Estimated by a model fitted to DFT

With surrogate DFT-HSE06, we obtain for the Al(C)-O(Si) complex in 4H-SiC (space group #186) (remark: shallow levels aren't counted) a (+1/+2) charge transition level above the VBM of 0.37 eV.
With ML-predicted DFT-HSE06, we obtain for the Br(S)-N(i) complex in 2H-WS2 (space group #194) (remark: shallow levels aren't counted) a (0/+1) charge transition level above the VBM of 0.22 eV.
With ML-estimated DFT-HSE06, we obtain for the S(Ge)-Cr(i) complex in diamond-cubic Ge a binding energy of the complex (> 0 is attractive) for S(Ge)^• + Cr(i)^• → (S(Ge)-Cr(i))^•• of 0.95 eV.
Calculations on the Br–vacancy pair moving on the Ta sublattice in bcc Ta (space group #229) with estimated DFT-r2SCAN yield a migration barrier of 1.25 eV.
Calculations on the C(Si)-Zr(Si) complex in beta-Si3N4 with ML-estimated DFT-HSE06 yield a binding energy of the complex (> 0 is attractive) for Fermi level at the valence band maximum of 1.03 eV.
With ML-estimated DFT-HSE06, we obtain for N on O's site next to Te on O's site in HfSiO4 (space group I41/amd) (remark: shallow levels aren't counted) a (+1/+2) charge transition level below the CBM of 5.34 eV.
With surrogate DFT-HSE06, we obtain for the La(Ge)-Na(Ge) complex in tetragonal GeO2 (remark: shallow levels aren't counted) a (-4/-3) charge transition level above the VBM of 2.51 eV.
Calculations on the P(Al)-Fe(i) complex in wurtzite AlN (space group #186) with estimated DFT-HSE06 (remark: shallow levels aren't counted) yield a (+3/+4) charge transition level above the VBM of 0.36 eV.
With surrogate DFT-HSE06, we obtain for the Ni(i)-O(i) complex in α-Al2O3 a binding energy of the complex (> 0 is attractive) for Fermi level at the valence band maximum of -0.88 eV.
With surrogate DFT-r2SCAN, we obtain for the Fe–vacancy pair moving on the Ir sublattice in fcc Ir (space group #225) a migration barrier of 2.37 eV.
Calculations on the Ga(O)-Ga(Zr) complex in baddeleyite (ZrO2) with ML-DFT-HSE06 (remark: shallow levels aren't counted) yield a (+2/+4) charge transition level above the VBM of 2.12 eV.
Calculations on the Au(C)-Mn(i) complex in cubic diamond (C) with estimated DFT-HSE06 (remark: shallow levels aren't counted) yield a (0/+1) charge transition level below the CBM of 3.37 eV.